NdMoO$_{4}$Cl (No. 14) was studied in ML-r2SCAN, where its conduction-band effective mass equals 2.76 mₑ.
FrEuO$_{2}$ (No. 194) was studied in ML-r2SCAN, where its conduction-band effective mass equals 4.9 mₑ.
CsTbMo$_{2}$O$_{8}$ (No. 13) was studied in ML-r2SCAN, where its conduction-band effective mass equals 4.0 mₑ.
Within ML-r2SCAN, CaZrN$_{2}$ (No. 129) is found to have a conduction-band effective mass of 0.37 mₑ.
Within ML-r²SCAN+rVV10, TaSbO4 (P-1) is found to have a conduction-band effective mass of 1.66 mₑ.
Within ML-r2SCAN, Sr$_{2}$TaGaB$_{2}$O$_{9}$ (No. 15) is found to have a conduction-band effective mass of 2.62 mₑ.
Within ML-r²SCAN+rVV10, K$_{2}$ThSnTe$_{4}$ (No. 10) is found to have a conduction-band effective mass of 0.78 mₑ.
Cs2RhTe3O12 (Ima2) was studied in ML-r2SCAN, where its conduction-band effective mass equals 3.2 mₑ.
SiH2S (Amm2) was studied in ML-r²SCAN+rVV10, where its conduction-band effective mass equals 0.57 mₑ.
Within ML-r2SCAN, Y3ScH4Br8 (C2) is found to have a conduction-band effective mass of 6.6 mₑ.
KRbGe$_{2}$H$_{6}$ (No. 31) was studied in ML-r2SCAN, where its conduction-band effective mass equals 0.53 mₑ.
Within ML-r2SCAN, Te$_{3}$WO$_{12}$ (No. 1) is found to have a conduction-band effective mass of 0.67 mₑ.
Cs2PdF6 (P63mc) was studied in ML-r2SCAN, where its conduction-band effective mass equals 11.3 mₑ.
Within ML-r2SCAN, Rb$_{2}$Ag$_{2}$P$_{4}$N$_{12}$·2H$_{2}$O (No. 2) is found to have a conduction-band effective mass of 0.72 mₑ.
C$_{10}$H$_{11}$ClCuTa$_{4}$O (No. 2) was studied in ML-r²SCAN+rVV10, where its conduction-band effective mass equals 4.9 mₑ.
Within ML-r2SCAN, CsK(TaO3)2 (C2/c) is found to have a conduction-band effective mass of 1.46 mₑ.